ClO2RbSc2 [P63/mmc, no. 194] by ML-r²SCAN => bulk modulus 74 GPa
As2BaF12 [P-1, no. 2] by ML-r²SCAN => bulk modulus 22 GPa